A fitted model's guesses for real and hypothetical materials (not calculations).

ML-r2SCAN predicts that Ti4NiIr3 (space group P4/mmm) has a volume of 15 Å³ per atom.
ML-r2SCAN predicts that Nd2V4CrGe6Rh2 (space group Pm) (remark: 4f moments left out) has a magnetisation of 0.00 T.
ML-r2SCAN predicts that MoNi2Rh6 (space group C2/m) has a plasmonic quality −ε1/ε2 at 633 nm of 0.6.
ML-r²SCAN+rVV10 with HSE06 band edges gives AlTaO4(010) [Pbcn] with a SrSn(010) [Cmcm] overlayer (remark: this method failed a lab check) a hole barrier of 4.5 eV.
ML-r2SCAN gives Ni3AlLi (space group Fm-3m) a lowest plasmon of 15 eV.
ML-r²SCAN with HSE06 band edges predicts that the H_i defect in La2Cu2O2TeS (space group P4mm) (in the growth limit that most favours this defect) (remark: further charges may be stable) has a formation energy with Fermi level at valence band top (charge -1) of 2.7 eV.
ML-r2SCAN predicts that Ca2Rh5Zn2Pt (space group P4/mbm) has a least unscreened plasma energy over polarisations of 2.3 eV.
ML-r2SCAN predicts that LiAgBi3Pd11Au3 (space group I4/mmm) has a density of 13 g/cm³.